Estimated by a model fitted to DFT

Task: estimate the ML-r2SCAN result for migration of the aluminum interstitial in zircon-type ZrSiO4 (q = +1).
Answer: migration barrier 1.3 eV

Q: What does surrogate HSE06 give for the phosphorus-boron pair (PSi–BGe) in zinc blende Si0.5Ge0.5 (an ordered alloy)?
A: The binding energy (positive if they attract) (Fermi level at mid-gap) is 0.23 eV.